Estimates, from a fitted model

# ML-estimated formation energy [eV per atom]; ML-estimated highest optical phonon frequency [cm^-1]; ML-estimated bulk modulus B [GPa]; ML-estimated average atomic volume [Å³]; ML-estimated Debye temperature [kelvin]
Cr2Co2Sc4C7 | -0.46 940 188 10.68 612
CsHoF4 | -3.96 440 43.1 18.47 238
Ti2Zr | -0.04 220 98 19.58 305
Zn2Ge | -0.04 190 71 17.98 321
tetragonal CeGeO4 (I41/amd) | -2.83 780 165 13.00 427
BaK4O3 | -1.67 310 36.1 21.9 266
Yb2Hg3As2Se2O9 | -1.70 810 65 16.57 225
Ce0.98O2.975SrY0.02 | -3.53 580 112 15.70 404